ML estimates (not first-principles results)

formula  space group  system  functional  result
Sn  I41/amd  dilute Al solute  ML-r2SCAN  heat of solution from its element 0.4 eV
Sr6Ca2BeO9  P-3m1  -  ML-r²SCAN+U+rVV10  formation energy -3.0 eV/atom